# Learned estimates of DFT results for materials that may not exist

When the palladium (001)/Li-ended lithium aluminate (101) interface is calculated with ML-r2SCAN+rVV10 with HSE06 band edges, the n-type SBH is 3.20 eV.

When the zinc (0001)/baddeleyite-structured hafnium oxide (111) interface is calculated with ML-r2SCAN+rVV10 with HSE06 band edges, the n-type SBH is 1.50 eV.

We ran ML-r2SCAN+rVV10 with HSE06 band edges on the aluminum (111)/lithium niobate (11−20) interface and found that its n-type SBH is 0.59 eV.

When Pb(111) on ZnF2(110) (rutile structure) is calculated with ML-r2SCAN+rVV10 with HSE06 band edges, the n-type SBH is 0.63 eV.

We ran ML-r2SCAN+rVV10 with HSE06 band edges on the nickel (001)/yttrium disilicate (110) interface and found that its n-type SBH is 2.46 eV.

When the molybdenum (110)/strontium molybdate (112) interface is calculated with ML-r2SCAN+rVV10 with HSE06 band edges, the n-type SBH is 0.79 eV.

We ran ML-r2SCAN+rVV10 with HSE06 band edges on the tin (100)/baddeleyite-structured zirconia (001) interface and found that its n-type SBH is 1.15 eV.

We ran ML-r2SCAN+rVV10 with HSE06 band edges on the indium (101)/barium oxide (001) interface and found that its n-type SBH is 0.90 eV.